Estimates for ideal, clean interfaces

Crystal; Theory; Remark; Result
Cmcm CaSO4(001) grown on R-3m BaGeF6(11-20); ML-predicted r2SCAN+rVV10; -; work of separation per unit area 0.44 J m⁻²
I4/mmm NbPd3(101) grown on Fm-3m Mg2Ge(111); ML-predicted r2SCAN+rVV10; this method failed a lab check: work of separation; work of separation per unit area 2.53 J m⁻²
Fm-3m Ir(111) grown on P-3m1 SrZn2P2(0001); ML-predicted r2SCAN+rVV10; this method failed a lab check: work of separation; work of separation per unit area 2.47 J m⁻²
Fm-3m Rh(111) on R-3m La2GeI2(0001); ML-predicted r2SCAN+rVV10; this method failed a lab check: work of separation; work of separation per unit area 0.52 J m⁻²
Im-3m Ta(110) grown on R-3c IrF3(10-14); ML-predicted r2SCAN+rVV10; this method failed a lab check: work of separation; work of separation per unit area 4.87 J m⁻²
Fd-3m LiZn(100) grown on Pmna PdP2O6(010); ML-predicted r2SCAN+rVV10; this method failed a lab check: work of separation; work of separation per unit area 1.37 J m⁻²
P-3m1 Rb2PtC2(10-10) on R-3m Bi2GeTe4(0001); ML-predicted r2SCAN+rVV10; -; work of separation per unit area 0.35 J m⁻²
I4/mcm Ta2B(211) grown on Im-3m Na(110); ML-predicted r2SCAN+rVV10; -; work of separation per unit area 1.38 J m⁻²
P4/nmm CaHBr(001) on F-43m AlAs(110); ML-predicted r2SCAN+rVV10; -; work of separation per unit area 0.24 J m⁻²
P6/mmm YGa2(0001) grown on Im-3m Li(100); ML-predicted r2SCAN+rVV10; -; work of separation per unit area 2.17 J m⁻²
P-3m1 Ag2F(10-10) grown on I-42d AgAlSe2(101); ML-predicted r2SCAN+rVV10; this method failed a lab check: work of separation; work of separation per unit area 1.12 J m⁻²
Fm-3m Co2MnGa(111) grown on Pnma Ni3B(001); ML-predicted r2SCAN+rVV10; -; work of separation per unit area 4.9 J m⁻²
I41/amd YSi2(001) grown on Fm-3m Fe3Si(111); ML-predicted r2SCAN+rVV10; -; work of separation per unit area 3.28 J m⁻²
Pm-3m HfRu(110) grown on Pm-3n W(100); ML-predicted r2SCAN+rVV10; -; work of separation per unit area 4.96 J m⁻²
P21/c HfO2(10-1) grown on P21/m TiS3(101); ML-predicted r2SCAN+rVV10; -; work of separation per unit area 0.45 J m⁻²
Pm-3m SrHg(111) on Pm-3m HfRu(100); ML-predicted r2SCAN+rVV10; -; work of separation per unit area 2.52 J m⁻²
Pm-3m ScPt(110) grown on F-43m AlSb(110); ML-predicted r2SCAN+rVV10; this method failed a lab check: work of separation; work of separation per unit area 1.47 J m⁻²
Pm-3m Pd3Sn(111) grown on I4/mcm Ta5Si3(101); ML-predicted r2SCAN+rVV10; -; work of separation per unit area 3.5 J m⁻²
Pm-3m YPd3(111) on Fm-3m CoSi2(111); ML-predicted r2SCAN+rVV10; -; work of separation per unit area 3.11 J m⁻²
Pmc21 AlInN2(100) [wurtzite (11-20)] grown on Fm-3m K2Te(110); ML-predicted r2SCAN+rVV10; -; work of separation per unit area 0.63 J m⁻²
I-42d AgGaS2(110) grown on R-3m TlBiS2(10-11); ML-predicted r2SCAN+rVV10; -; work of separation per unit area 0.54 J m⁻²
P-3m1 Sm2O2S(01-11) on P6/mmm Li3N(10-10); ML-predicted r2SCAN+rVV10; -; work of separation per unit area 0.91 J m⁻²
I-42m Zr3GeO8(001) grown on P-3m1 Cs2PtC2(11-20); ML-predicted r2SCAN+rVV10; -; work of separation per unit area 0.79 J m⁻²
Fm-3m Ir(110) grown on Pm-3m CoGa(110); ML-predicted r2SCAN+rVV10; -; work of separation per unit area 4.91 J m⁻²
CoAl(110)/olivine-type BeAl2O4(101) interface; ML-predicted r2SCAN+rVV10; this method failed a lab check: a work of adhesion's change between two substrates; interface separation energy 1.43 J m⁻²
I4/mcm Co2B(101) grown on Pmmn TaNi3(001); ML-predicted r2SCAN+rVV10; -; work of separation per unit area 4.55 J m⁻²
P4/mmm MnIr(110) grown on P63/mmc Zr(10-11); ML-predicted r2SCAN+rVV10; -; work of separation per unit area 4.46 J m⁻²
Pnma ZrGe(010) grown on P4/mmm PdHg(110); ML-predicted r2SCAN+rVV10; -; work of separation per unit area 2.17 J m⁻²
I4/mcm Ta2Si(211) grown on Pm-3m SrMg(111); ML-predicted r2SCAN+rVV10; -; work of separation per unit area 2.18 J m⁻²
I41/amd WB(001) grown on P4/nmm Bi2OS2(001); ML-predicted r2SCAN+rVV10; this method failed a lab check: work of separation; work of separation per unit area 1.02 J m⁻²
Pnma PdSi(101) grown on C2/m Ni3Sn4(100); ML-predicted r2SCAN+rVV10; -; work of separation per unit area 2.85 J m⁻²
Pm-3m Ti3InN(100) grown on P63/mmc Er(0001); ML-predicted r2SCAN+rVV10; -; work of separation per unit area 2.94 J m⁻²